| crystal | symmetry | theory | bulk elastic modulus [GPa] |
|---|---|---|---|
| Ag16PdCs15Te24Se8 | P1 | ML-r2SCAN+rVV10 | 20.1 |